Rough figures, taken from calculations and perturbed at random

## SnO2, Cl on interstitial sites carrying total charge +1, rutile
approximate r2SCAN results
migration barrier (along [0 0 1]): 0.49 eV

## In2O3 (space group Ia-3), Co migration by the interstitial mechanism, bixbyite, charge +2, unpaired electrons: 3
approximate HSE06 results
migration barrier (in all three dimensions): 0.54 eV